Predictions of a model fitted to DFT for real and hypothetical materials (not calculations)

## Fm-3m TiC(100) on P63mc ZnO(10-10)
ML-r²SCAN+rVV10 results
shortest distance across: 1.98 Å

## PbTi₃O₇ (100)/Se (101̄0) stack, fit 2
ML-r²SCAN+rVV10 results
shortest distance across: 2.86 Å

## HfSe₃ (101̄)/ZnTe (110) stack
ML-r²SCAN+rVV10 results
shortest distance across: 2.58 Å

## Fm-3m RbBr(100) on I4/mcm CuAl2(101), fit 2
ML-r²SCAN+rVV10 results
shortest distance across: 2.66 Å